Estimates for ideal, clean interfaces

a RhSi(100) [P2_13]/SiTe2(10-10) [P-3m1] stack was studied in ML-r2SCAN+rVV10, where its work of separation equals 1.23 J/m².
a TaAs(001) [I4_1md]/NbAs2(20-1) [C2/m] stack was studied in ML-r2SCAN+rVV10, where its work of separation equals 3.38 J/m².
an Ir3Ge7(100) [Im-3m]/Y2BiO2(001) [I4/mmm] stack was studied in ML-r2SCAN+rVV10, where its work of separation equals 2.83 J/m².
a Ti2N(110) [P4_2/mnm]/Ba3Nb2O8(0001) [R-3m] stack was studied in ML-r2SCAN+rVV10 (remark: this method failed a lab check: work of separation), where its work of separation equals 1.18 J/m².